ML-r2SCAN+rVV10 gives amorphous C90B10 at 2.632 g/cm³ (remark: a learned potential made the glass) a formation energy of 0.57 eV/atom.
ML-r2SCAN+rVV10 predicts that amorphous Ga$_{28}$Ge$_9$As$_{29}$Se$_{34}$ (at.%) (remark: a learned potential made the glass) has a formation energy of -0.31 eV/atom.
ML-r2SCAN+rVV10 predicts that amorphous Ti53La41Bi6 oxide (remark: a learned potential made the glass) has a formation energy of -3.46 eV/atom.
ML-r2SCAN+rVV10 predicts that amorphous SrO–HfO$_2$ (63 mol% SrO, 37 mol% HfO$_2$) (remark: a learned potential made the glass) has a formation energy of -3.40 eV/atom.
ML-r2SCAN+rVV10 gives amorphous HfO$_2$–Ta$_2$O$_5$–Al$_2$O$_3$ (94.7 mol% HfO$_2$, 2.6 mol% Ta$_2$O$_5$, 2.6 mol% Al$_2$O$_3$) (remark: a learned potential made the glass) a formation energy of -3.68 eV/atom.
ML-r2SCAN+rVV10 predicts that amorphous Al$_2$O$_3$-La$_2$O$_3$ (molar ratio 56:44) (remark: a learned potential made the glass) has a formation energy of -3.48 eV/atom.
ML-r2SCAN+rVV10 predicts that amorphous Si$_{0.88}$Ca$_{0.12}$O$_{0.39}$N (remark: a learned potential made the glass) has a formation energy of -1.61 eV/atom.
ML-r2SCAN predicts that amorphous Fe$_{66}$Zr$_{21}$Si$_{10}$N$_3$ (at.%) (remark: a learned potential made the glass) has a formation energy of -0.11 eV/atom.
ML-r2SCAN+rVV10 gives amorphous Ge$_{0.58}$Si$_{0.42}$O$_{1.66}$N$_{0.23}$ (remark: a learned potential made the glass) a formation energy of -2.02 eV/atom.
ML-r2SCAN+rVV10 predicts that amorphous Ba$_{0.7}$Al$_{0.3}$O$_{0.75}$N$_{0.26}$ (remark: a learned potential made the glass) has a formation energy of -2.44 eV/atom.
ML-r2SCAN+rVV10 predicts that amorphous Si$_{0.52}$Na$_{0.48}$O$_{0.41}$N$_{0.58}$ (remark: a learned potential made the glass) has a formation energy of -1.69 eV/atom.
ML-r2SCAN+rVV10 predicts that amorphous SrO$_{0.93}$N$_{0.05}$ (remark: a learned potential made the glass) has a formation energy of -2.68 eV/atom.
ML-r2SCAN+rVV10 gives amorphous Al59Ni41 oxynitride with 85% N (remark: a learned potential made the glass) a formation energy of -1.13 eV/atom.
ML-r2SCAN+rVV10 gives amorphous La$_2$O$_3$–Al$_2$O$_3$–TiO$_2$ (67.3 mol% La$_2$O$_3$, 14.5 mol% Al$_2$O$_3$, 18.2 mol% TiO$_2$) (remark: a learned potential made the glass) a formation energy of -3.63 eV/atom.
ML-r2SCAN+rVV10 predicts that amorphous Ti25Te75 (remark: a learned potential made the glass) has a formation energy of -0.30 eV/atom.
ML-r2SCAN+rVV10 predicts that amorphous Ga$_2$O$_3$–MgO (65.3 mol% Ga$_2$O$_3$, 34.7 mol% MgO) (remark: a learned potential made the glass) has a formation energy of -2.18 eV/atom.